Surrogate-model predictions

Task: estimate the ML-estimated r2SCAN+rVV10 result for P6_3mc Ru7B3(0001)/P-3m1 HfS2(0001) (remark: this method failed a lab check: work of separation).
Answer: work of separation (WoS) 1.83 J/m^2

Q: What does ML-estimated r2SCAN+rVV10 give for Fm-3m Au(110) on Pm-3m MgAg(111)?
A: The work of separation (WoS) is 3.06 J/m^2.

Task: estimate the ML-estimated r2SCAN+rVV10 result for Fm-3m TaN(100)/P6_3/mmc Tm(0001).
Answer: work of separation (WoS) 3.02 J/m^2

Q: What does ML-estimated r2SCAN+rVV10 give for P21212 Pd7Se4(100) on I4/mmm HfH2(101)?
A: The work of separation (WoS) is 2.55 J/m^2.

Task: estimate the ML-estimated r2SCAN+rVV10 result for Pnma Pt2Ge3(001)/P6_3/mmc PtSn(10-10).
Answer: work of separation (WoS) 1.89 J/m^2

Task: estimate the ML-estimated r2SCAN+rVV10 result for Fd-3m LaPt2(110)/Fm-3m K2Pt(110) (remark: this method failed a lab check: work of separation).
Answer: work of separation (WoS) 1.48 J/m^2

Task: estimate the ML-estimated r2SCAN+rVV10 result for Fm-3m NaBr(110)/Fd-3m CoCr2O4(110).
Answer: work of separation (WoS) 0.76 J/m^2

Task: estimate the ML-estimated r2SCAN+rVV10 result for R-3c LaCuO3(01-12)/Pnnm CrB4(101).
Answer: work of separation (WoS) 5 J/m^2

Q: What does ML-estimated r2SCAN+rVV10 give for P-6m2 WN(10-10)/I222 Ag2BaSnSe4(010) (remark: this method failed a lab check: work of separation)?
A: The work of separation (WoS) is 0.4 J/m^2.

Task: estimate the ML-estimated r2SCAN+rVV10 result for Cmcm SrSn(001)/Pm-3m ZrRu(110).
Answer: work of separation (WoS) 2.09 J/m^2

Task: estimate the ML-estimated r2SCAN+rVV10 result for Fd-3m YNi2(111) on P-31m CaSb2O6(11-20) (remark: this method failed a lab check: work of separation).
Answer: work of separation (WoS) 4.23 J/m^2

Task: estimate the ML-estimated r2SCAN+rVV10 result for Im-3m Li(110)/Cmcm Nb2B3(010).
Answer: work of separation (WoS) 2.1 J/m^2

Q: What does ML-estimated r2SCAN+rVV10 give for Pm-3m ScPt3(100)/Fm-3m LaSe(100)?
A: The work of separation (WoS) is 2.76 J/m^2.

Task: estimate the ML-estimated r2SCAN+rVV10 result for Fm-3m La(100) on Cmcm VB(010).
Answer: work of separation (WoS) 2.85 J/m^2

Task: estimate the ML-estimated r2SCAN+rVV10 result for R-3m PtCoO2(0001) on I-43d Sc4C3(100) (remark: this method failed a lab check: work of separation).
Answer: work of separation (WoS) 4.26 J/m^2

Task: estimate the ML-estimated r2SCAN+rVV10 result for Fm-3m Au(110)/P6_3/mmc ZrNi3(10-10).
Answer: work of separation (WoS) 3.72 J/m^2